ML estimates (not simulated directly).

Formula  Space group  System  Theory  Result
In4FeAgTe8  I-42m  (102) surface  ML-r2SCAN+rVV10  surface energy per unit area 0.44 J m⁻²
orthorhombic C3H7CdCl2NO2  Pna21, No. 33  -  ML-r2SCAN+rVV10  CBM effective mass 1.16 m_e